PrCoSn intermetallic possesses an ML-estimated thermal conductivity of 4.46 W/(m K).
SiAg2HgSe4 possesses an ML-estimated thermal conductivity of 0.332 W/(m K).